Estimated by a model fitted to DFT

Q: What does estimated HSE give for Ca on Hf's site next to interstitial F in HfO2 (Pca21) (remark: shallow levels aren't counted)?
A: The ε(−/3−) − Ev is 1.86 eV.